{"compound": "CoAl(110) on SrO-ended SrTiO3(001) (cubic perovskite structure)", "method": "ML-r2SCAN+rVV10", "remark": "this method failed a lab check", "interfacial cleavage energy [J/m2]": 0.87}
{"compound": "P2_1/m ZrTe3(10-1) deposited on Pm-3m KMgF3(100)", "method": "ML-r2SCAN+rVV10", "remark": "this method failed a lab check", "work of separation (WoS) [J/m2]": 0.26}
{"compound": "CuSc6Hf2N9", "space_group": "R-3m", "system": "N vacancy", "method": "ML-DD-RSH-CAM", "remark": "further charges may be stable", "(0/+1) defect level above the top of the valence band [eV]": 1.41}
{"compound": "BaMgTa2Cr4Co2Pt28", "space_group": "P-3m1", "method": "ML-DFT-r2SCAN", "bulk modulus [GPa]": 210}
{"compound": "RbCu3V2O6", "space_group": "P-1", "method": "ML-DFT-HSE06", "estimated E_gap [eV]": 2.02}
{"compound": "C18H18Br2N2O2", "space_group": "P-1", "method": "ML-r2SCAN+rVV10", "hole effective mass m_h* [m_0]": 6.7}
{"compound": "As4Se4", "space_group": "C2/c", "system": "(100) slab", "method": "ML-DFT-r2SCAN", "ionisation energy [eV]": 5.33}
{"compound": "Mg3ZnSn2Rh10", "space_group": "Pmmn", "method": "ML-DFT-HSE06", "estimated E_gap [eV]": 0.00}
{"compound": "NiP3/SiGe(100) interface", "method": "ML-r2SCAN with HSE06 band edges", "remark": "this method failed a lab check", "n-type Schottky barrier height [eV]": 0.51}
{"compound": "amorphous Zr83Al10Hf7 oxide", "method": "ML-r2SCAN+rVV10", "remark": "a learned potential made the glass", "Young's modulus [GPa]": 142}
{"compound": "a-Zr39B26Si17P18", "method": "ML-DFT-r2SCAN", "remark": "a learned potential made the glass; the modulus is about 15% above a fully relaxed glass's", "Young's modulus [GPa]": 153}
{"compound": "Y8O9Se3", "space_group": "P-1", "method": "ML-DFT-r2SCAN", "E_f [eV per atom]": -3.53}